Estimates, from a fitted model

Columns: ML-estimated elastic stiffness constant C11 [GPa]; ML-estimated bulk modulus [GPa]; ML-estimated mean atomic volume [Å³]; ML-estimated Debye temperature [K]
S(TeO4)2: 100 38.0 14.2 275
Cu2BeF6: 77 42.6 11.6 363
TlCaF3 (Pm-3m): 100 51 17.4 269
KBeI3: 21 12.7 37 121
Cd0.6Ba0.4Te: 58 33.5 34 163
LiCaF3: 130 75 11.1 548
KF0.97Cl0.03: 64 31.2 19.5 328
Eu0.92Sr0.08: 21 12.3 47 119
Ca3Se4O11: 80 46.1 14.8 335
SbSe3Tl3 (R3m, no. 160): 31 19.2 30 107
CsRbBr2 (Fm-3m, no. 225): 32 13.9 42 128
Ti6Al16Pd7: 210 133 15.5 440
HoRh2B2C: 300 208 12.1 352
Rb2MgCo2PtF14: 74 34.4 14.3 279
Cd0.65Mg0.35 (P63/mmc): 75 45.3 21 221
ZnGa2: 100 65 17.8 292
TbTi0.91Nb0.09O3 (Pm-3m, no. 221): 310 170 11.8 471
Mn2Ag3BiSe5: 75 48.7 23 165
Co2O (Pn-3m): 210 162 10.6 338
Hg3Br4O: 33 23.3 28 104
CaVClF6: 40 24.4 16.2 273
Lu0.96Sc0.04PO4: 320 172 11.5 499
CeRu2Ge0.02Sn1.98: 170 110 21 235
PbMg0.64Nb0.36O3: 170 110 13.0 355